Estimates, from a fitted model

compound | ML-estimated band gap [eV]
Cd2VN3 | 1.76
BaRhSeO6 [P312] | 1.56
HO2Rh [R-3m] | 2.08
Eu2Cl10Al3 | 3.44
Mo0.04W0.96O2 | 1.00
As2MnNb2O11 [R-3m] | 2.59
As2GeMg | 1.49
Zn0.54Mn0.46Ga2Se4 | 2.44